Crystal  Symmetry  System  Method  Remark  Result
SrxCa1−xTiO3 (x = 0.5)–Ba0.5Sr0.5Hf0.25Ti0.75O3 heterointerface, pseudomorphic on SrTiO3(001)  -  -  an ML model of a dielectric-dependent hybrid with spin–orbit coupling  this method failed a lab check  conduction band discontinuity ΔE_c (positive if higher in Ba0.5Sr0.5Hf0.25Ti0.75O3) -0.2 eV
LiPb(01-12) on BAs(111)B, coincidence cell 2  -  -  ML-r²SCAN+rVV10 with HSE06 band edges  this method failed a lab check  electron injection barrier 1.5 eV
SrCu2TeAs4  P3121  -  ML-r²SCAN+rVV10  -  static dielectric constant 23
Sc2Si2O7  P21/m  B substitutional on Si  ML-hybrid DFT (HSE06)  further charges may be stable  trap level E_t − E_v (-1/0) 1.3 eV
a-Sn0.33In0.32Ga0.23Zn0.12O1.6  -  -  ML-r²SCAN+rVV10  a learned potential made the glass  formation energy per atom (E_form) -1.8 eV per atom
Zn7H7PdBr9  P2/m  -  ML-DFT (r2SCAN)  -  static dielectric constant 6.3
In0.0625Al0.75Ga0.1875Sb–Al0.125Ga0.875As0.125Sb0.875 heterointerface, pseudomorphic on Al0.4375Ga0.5625Sb(001)  -  -  ML-HSE06 with spin–orbit coupling  this method failed a lab check  conduction band discontinuity ΔE_c (positive if higher in Al0.125Ga0.875As0.125Sb0.875) -0.6 eV
Nb3In2(111) surface  P4/mbm  -  ML-DFT (r2SCAN)  -  γ_surf 1.8 J m⁻²
YMg2InNi5O15  R3c  -  ML-r²SCAN+U and HSE06  -  static dielectric constant 15
B12H10I3N3O2  P21  -  ML-r²SCAN+rVV10  -  formation energy -0.4 eV per atom
a-Ge0.2Sb0.75S0.05  -  -  ML-r²SCAN with HSE06's shift  a learned potential made the glass; this method failed a lab check  predicted band gap energy by the Tauc method 0.3 eV
2L-TaSe3  -  -  ML-r²SCAN+rVV10  this method failed a lab check  reversible work of separation per unit interface area 0.38 J m⁻²
KNbO3–PbSnO3 heterointerface, pseudomorphic on SrTiO3(001)  -  -  an ML model of a dielectric-dependent hybrid with spin–orbit coupling  this method failed a lab check  valence band discontinuity ΔE_v (positive if higher in KNbO3) -0.6 eV
amorphous Ge79Y12B9 oxynitride with 10% N  -  -  ML-DFT (r2SCAN)  a learned potential made the glass  static dielectric constant ε_0 8
InSe monolayer supported on PdBi2  -  -  ML-r²SCAN+rVV10  -  unrelaxed W_sep 0.3 J m⁻²
Ni3Sb on BAs(001)  -  -  ML-DFT (r2SCAN)  -  energy per unit interface area 0.7 J m⁻²